ML estimates for possibly hypothetical materials (not calculations)

According to ML-r²SCAN and r²SCAN+rVV10, K2Sc5Bi5Se16 [C2/m] has an εs of 29.6.

According to ML-r²SCAN and r²SCAN+rVV10, CdZnSe2 [P-4m2] has an εs of 9.9.

According to ML-r²SCAN+rVV10 and HSE06, SrSc2S4 [Pnma] has an εs of 15.8.

At the ML-r2SCAN level, Hf3TiO8 [P-1] shows an εs of 23.0.

According to ML-r²SCAN and r²SCAN+rVV10, Ga4AsP3 [C2] has an εs of 11.8.

According to ML-r²SCAN and r²SCAN+rVV10, Fr3O4At [Imm2] has an εs of 9.0.

According to ML-r²SCAN+U, with HSE06's ε∞, Ta3NbO10 [Pmn21] has an εs of 47.6.

According to ML-r²SCAN and r²SCAN+rVV10, SrLaAgTeSe2 [Cmcm] has an εs of 14.5.